ML-r2SCAN+rVV10 gives amorphous Ta50W50 at 2.450 g/cm³ (remark: a learned potential made the glass) an elastic modulus (E) of 209 GPa.